* P63/mcm Y5Ge3(0001) on R-3m MgB9N(0001): ML-r2SCAN+rVV10 with HSE06 band edges (remark: this method failed a lab check) electron injection barrier 0.86 eV
* glassy Ta₀.₄₈Hf₀.₃₄La₀.₁₈O₂.₁₅: ML-r2SCAN+rVV10 (remark: a learned potential made the glass) volumetric mass density 8.08 g/cc
* Ce₃Ge₂Si in Cmcm: ML-GGA-PBEsol formation enthalpy -0.67 eV atom⁻¹
* ordered In₀.₈₇₅Al₀.₁₂₅P in F4̄3m: ML-r2SCAN+rVV10 lattice contribution to the thermal conductivity at room temperature (directional average, single isotope per element, r2SCAN + BTE) 37 W m⁻¹ K⁻¹
* CaMg2Ti2O7 in Cmc21: ML-r²SCAN high-frequency relative permittivity 4.81
* Sn5SeS4 in C2/m: ML-r2SCAN+rVV10 formation enthalpy -0.44 eV atom⁻¹
* BaMg₅Bi₄ in P3̄m1, point defect Sc_Mg: ML-HSE (remark: further charges may be stable) acceptor level (0/-) above E_v 0.70 eV
* amorphous Si52Ta36Ti12 oxide: ML-r²SCAN (remark: a learned potential made the glass) formation energy per atom -2.94 eV atom⁻¹